Values estimated by a neural network (not calculations).

ML-DFT (r2SCAN) predicts that TlAg₂YTe₄ in #155 has a ⟨ε2^inter⟩ (800–2500 nm) of 7.6.